# Predictions of a model fitted to DFT for known or invented materials

formula; symmetry; system; functional; remark; result
orthorhombic gold sulfide (Au₁₅S₁₉); Pmmm, No. 47; -; ML-DFT (r2SCAN); -; Drude plasma energy ħΩ_p 1.96 eV
hexagonal Sc₁₃Si₃Mn₂₀; P6̄m2, No. 187; -; ML-DFT (r2SCAN); -; shear modulus 62 GPa
NaI(100)/ZnTe(100); -; -; ML-r2SCAN+rVV10 with HSE06 band edges; -; hole barrier from the film into the substrate -1.84 eV
rhombohedral Li₅BrTl; R3m, No. 160; -; ML-DFT (r2SCAN); -; shear modulus 12.1 GPa
trigonal thallium gold sulfide (TlAu₃S₂); P3̄m1, No. 164; -; ML-DD-RSH-CAM with spin-orbit coupling; -; predicted band gap E_g 1.80 eV
rhombohedral H₂Ru₈Rh₃; R3̄m, No. 166; -; ML-DFT (r2SCAN); -; heat of formation 0.04 eV atom⁻¹
C10H8Mn2N8; P21/c; -; ML-hybrid DFT (HSE06); -; predicted band gap E_g 3.69 eV
Na16TiGe7O24; P1; (311) surface; ML-DFT (r2SCAN); -; γ_surf 0.75 J/m2
rhombohedral lanthanum magnesium manganese oxide (La₂MgMnO₆); R3̄, No. 148; -; ML-DFT (r2SCAN); without LO-TO splitting; ω_max(Γ) 711 cm⁻¹
tetragonal potassium ruthenium arsenide (KRuAs); P4/nmm, No. 129; -; ML-DFT (r2SCAN); -; bulk modulus B_0 22.5 GPa
diamond(111)/Rh₂Si interface; -; -; ML-DFT (r2SCAN); -; interface energy per unit area 3.69 J/m2
AgCd2InS4; I-42m; Mg on In's site, in the growth that favours it most; ML-r2SCAN with HSE06 band edges; further charges may be stable; formation energy with the Fermi level at midgap 0.61 eV
(010) monoclinic CrMnGeF₆ surface; Cc, No. 9; -; ML-r2SCAN+U; -; E_vac − E_VBM 5.69 eV
tetragonal zirconium scandium oxide (Zr₂ScO₄); I4̄2m, No. 121; (102)-oriented surface; ML-DFT (r2SCAN); -; E_ads of OH (r2SCAN) -2.69 eV
orthorhombic MgSi₂O₅; Cmcm, No. 63; Mg self-interstitial (Mgᵢ); ML-hybrid DFT (HSE06); further charges may be stable; ε(+/0) − E_v 6.37 eV
MoFeNiIr; I-4m2; -; ML-DFT (r2SCAN); -; predicted band gap E_g 0.00 eV